Machine-learning estimates for known or invented materials (not simulated directly)

Within an ML model of the study of adsorption in HSE06 (starting from r²SCAN's structures), a (111)-oriented Cu₃Mg surface (space group Pm3̄m) is found to have an energy of adsorption of OH from the Heyd–Scuseria–Ernzerhof (HSE06) functional of -0.60 eV.
Within ML-r2SCAN, Ti2Cr4Ga3C3 (space group C2/c) is found to have an estimated Eg of 0.00 eV.
Mn₂Al₂GeTe₂O₁₃ (space group P312) was studied in ML-r2SCAN, where its κL (avg., isotopically pure, 300 K, r2SCAN-BTE) equals 9.6 W/mK.
The Na(Ca) defect in KBaNaCaLa₆O₁₂ (space group R3̄c) (in the growth that favours it most) was studied in ML-r²SCAN with HSE06 band edges (remark: further charges may be stable), where its E_form (EF at midgap) equals -0.53 eV.
Within ML-r²SCAN+rVV10, InAsTe3 (space group R3m) (remark: without LO-TO splitting) is found to have a highest optical phonon frequency at Γ of 191 cm⁻¹.
amorphous TiTeSiOx (Ti:Te:Si = 59:23:18) was studied in ML-r2SCAN (remark: a learned potential made the glass), where its εs equals 18.5.
a (101)-oriented GdScS₃ surface (space group Pnma) was studied in ML-r2SCAN, where its ionisation energy equals 6.13 eV.
Within ML-HSE06, LiBaAlAs2 (space group C2/m) is found to have an estimated Eg of 1.25 eV.
the PbHfO₃/LaSc₀.₂₅Al₀.₇₅O₃ heterojunction, (001) orientation, at the in-plane lattice constant of KTaO₃ was studied in an ML model of a dielectric-dependent hybrid with spin–orbit coupling (remark: this method failed a lab check), where its conduction band offset ΔEc (positive if lower in PbHfO₃) equals 2.17 eV.
amorphous Sc₀.₅₁B₀.₄₂Ta₀.₀₇ was studied in ML-r2SCAN (remark: a learned potential made the glass), where its volumetric mass density equals 4.10 g/cm^3.
Within ML-r2SCAN, La4Al10Au2Se3O33 (space group I4mm) is found to have a static dielectric constant κ of 12.8.
Within ML-HSE06, Ba₂MgUO₆ (space group R3̄) is found to have a high-frequency relative permittivity of 3.88.
A neutral Zr vacancy in ZrTa4N (space group I4/mmm) (Zr-rich) was studied in ML-r2SCAN, where its formation enthalpy equals 3.69 eV.
Within ML-r²SCAN+rVV10 with HSE06 band edges, YPtSb (110) with a ZnO (112̄0) overlayer is found to have a valence band offset ΔEv (positive if lower in YPtSb) of -2.66 eV.
Lu₅Ta₁₀In₂P₃C₅ (space group R3m) was studied in ML-r2SCAN, where its room-temperature resistivity equals 54 μΩ·cm.
CoSi on CdSe(0001) was studied in ML-r2SCAN, where its energy per unit interface area equals 1.81 J m-2.
Mo3Ga on amorphous ZrO2 with 7 O/nm² between them was studied in ML-r2SCAN (remark: a learned potential made the glass), where its unrelaxed work of adhesion equals 2.68 J m-2.
Within an ML model of the study of adsorption in HSE06 (starting from r²SCAN's structures), a (110)-oriented Cu₅Co₃ surface (space group Im3̄m) is found to have a HSE06-calculated hydrogen adsorption energy ΔE_H of -0.51 eV.
Within ML-r2SCAN, SrAl2O(BO3)2 (space group P-6) (remark: without LO-TO splitting) is found to have a highest optical phonon frequency at Γ of 1365 cm⁻¹.
Within ML-HSE06, PaIO₆ (space group Ibam) is found to have an estimated Eg of 3.65 eV.
YIn₂SnSe₄ (space group P2/m) was studied in ML-HSE06, where its estimated Eg equals 0.00 eV.
Within ML-RPBE, a (201̄)-oriented Ta₂CrFeC₃ surface (space group Cm) is found to have an energy of nitrogen adsorption with the revised Perdew–Burke–Ernzerhof (RPBE) functional of -0.61 eV.
Within ML-r²SCAN+rVV10, an AlInAs₂ (100) [zincblende (110)]/SrY₂O₄ (001) junction, coincidence cell 2 (remark: this method failed a lab check) is found to have a separation work of 1.12 J m-2.
Within ML-r²SCAN+rVV10, amorphous Sb27Ge24Se49 (remark: a learned potential made the glass) is found to have a formation energy of -0.11 eV/atom.